Output of a DFT surrogate for possibly hypothetical materials (not first-principles results)

When CdS (112̄0) (space group P6₃mc) is calculated with ML-r2SCAN, the adsorption energy of OH by r2SCAN is 1.4 eV. We ran ML-r2SCAN+rVV10 with HSE06 band edges on Ni (111)/Ta₂O₅ (110) and found that its electron barrier is 1.9 eV. When the (100) surface of V3S4 (space group Fd-3m) is calculated with ML-RPBE, the adsorption energy of O by RPBE is 0.2 eV. We ran ML-r2SCAN on Nb₂InAg₉ (space group P1̄) and found that its predicted band gap is 0.0 eV. We ran ML-r2SCAN on a neutral Al vacancy in LaAl3Rh (space group P21/m) (Al-rich) and found that its formation energy is 1.7 eV. When a-(Ga₂O₃)₀.₈₇(Al₂O₃)₀.₀₇(Sc₂O₃)₀.₀₆ is calculated with an ML model of a learned potential, the density is 4.2 g/cm³. We ran ML-r2SCAN on Te5Be4Si2 (space group P-3m1) and found that its predicted band gap is 0.4 eV. We ran ML-r2SCAN on a-Si₀.₆₆Al₀.₂₄La₀.₁O₁.₅₄₄N₀.₁₉₁ (remark: a learned potential made the glass) and found that its formation energy is -2.8 eV/atom. We ran ML-r2SCAN+rVV10 on Ca₂CON₂ (space group P6₃mc) and found that its formation energy is -1.8 eV per atom. We ran ML-r2SCAN on Ni₅GaIn₂TaBa₄ (010) (space group P1̄) and found that its work function is 2.1 eV. When Rh in Ru at 700 K is calculated with ML-r2SCAN, the free energy of segregation to grain boundaries is -0.2 eV. We ran ML-r2SCAN+rVV10 on SbTe2 (space group C2/m) and found that its bulk modulus is 25 GPa. We ran ML-r2SCAN on ordered Ba₀.₅Sr₀.₅Si₂O₂N₂ (space group P1) (remark: without LO-TO splitting) and found that its highest zone-center phonon frequency is 1094 cm⁻¹. We ran ML-r2SCAN on Rh₄MnTa (210) (space group F4̄3m) and found that its surface energy is 2.3 J/m². We ran ML-r2SCAN on the CoPd/a-SiO₂ interface (remark: a learned potential made the glass) and found that its unrelaxed work of separation is 0.5 J/m². When BeNiPd (space group Cmcm) is calculated with ML-r2SCAN, the shear modulus is 70 GPa.